Estimated by a model fitted to DFT

When orthorhombic CuSe2(010)/tetragonal InGaSb2(112) [zincblende (110)] is calculated with estimated r2SCAN+rVV10 (remark: this method failed a lab check: work of separation), the work of separation per unit area is 0.51 J/m². We ran estimated r2SCAN+rVV10 on hexagonal WB2(10-12)/tetragonal CaCrO4(110) (remark: this method failed a lab check: work of separation) and found that its work of separation per unit area is 1.46 J/m². We ran estimated r2SCAN+rVV10 on cubic Ti3AlC(100)/cubic SrS(100) (remark: this method failed a lab check: work of separation) and found that its work of separation per unit area is 1.29 J/m². We ran estimated r2SCAN+rVV10 on tetragonal Ti4O5(100)/cubic HfRu(100) and found that its work of separation per unit area is 3.55 J/m². When tetragonal TaO2(100)/tetragonal NbIr(101) is calculated with estimated r2SCAN+rVV10, the work of separation per unit area is 3.44 J/m². We ran estimated r2SCAN+rVV10 on tetragonal OsAl2(001)/rhombohedral Sb2Te3(0001) and found that its work of separation per unit area is 0.98 J/m². We ran estimated r2SCAN+rVV10 on tetragonal NbGa3(001)/monoclinic Pd7Se2(10-1) and found that its work of separation per unit area is 3.17 J/m². We ran estimated r2SCAN+rVV10 on Fm-3m Ag(111) on R-3m Y2C(10-14) and found that its work of separation per unit area is 1.83 J/m². We ran estimated r2SCAN+rVV10 on hexagonal TaB2(10-11)/cubic TbMg(110) and found that its work of separation per unit area is 2.7 J/m². When orthorhombic Ni2Si(101)/rhombohedral BiI3(01-12) is calculated with estimated r2SCAN+rVV10 (remark: this method failed a lab check: work of separation), the work of separation per unit area is 1.14 J/m². When orthorhombic Hf3AlN(001)/rhombohedral Bi2Te2Se(0001) is calculated with estimated r2SCAN+rVV10 (remark: this method failed a lab check: work of separation), the work of separation per unit area is 1.71 J/m². When Li(110) on SiO2(110) (rutile structure) is calculated with estimated r2SCAN+rVV10 (remark: this method failed a lab check: a work of adhesion's change between two substrates), the interface separation energy is 1.58 J/m². We ran estimated r2SCAN+rVV10 on Pm-3m ZrRu(110) on R-3m KTbS2(10-14) (remark: this method failed a lab check: work of separation) and found that its work of separation per unit area is 1.73 J/m². We ran estimated r2SCAN+rVV10 on Pnma Sr3SiO(100) on Pnma Sr3GeO(100) and found that its work of separation per unit area is 1.61 J/m². When orthorhombic Nb3B4(001)/cubic Cu3TaSe4(110) is calculated with estimated r2SCAN+rVV10 (remark: this method failed a lab check: work of separation), the work of separation per unit area is 1.96 J/m². When hexagonal YSi2(11-20)/cubic Pt(100) is calculated with estimated r2SCAN+rVV10, the work of separation per unit area is 4.33 J/m².